A fitted model's guesses for known or invented materials (not simulated directly)

1. Ge₁₅H₁₁NO₃S (P1̄): ML-r²SCAN+rVV10 hole mass 1.45 m₀
2. Rb3Ca2PuO6 (C2/m): ML-r²SCAN+U hole mass 14.5 m₀
3. Sn24H20Br2N2O4 (C2): ML-r²SCAN+rVV10 hole mass 1.03 m₀
4. Gd2Ni2O5 (Pna21): ML-r²SCAN+U hole mass 5.7 m₀
5. HfCuY₂O₆ (Pc): ML-r2SCAN hole mass 6.7 m₀
6. scandium diiodide (P2₁/m): ML-r²SCAN+rVV10 hole mass 2.57 m₀
7. VBiSrO₅ (P1̄): ML-r2SCAN hole mass 2.49 m₀
8. MoZnMg₂O₆ (R3): ML-r2SCAN hole mass 2.40 m₀
9. Pu₃ScNa₄S₈ (R3̄m): ML-r2SCAN hole mass 8.9 m₀
10. Y₂GeBr₂ (R3̄m): ML-r²SCAN+rVV10 hole mass 1.05 m₀
11. CaLiH₃ (Pnma): ML-r2SCAN hole mass 1.20 m₀
12. IrInCl₆ (R3̄): ML-r2SCAN hole mass 3.4 m₀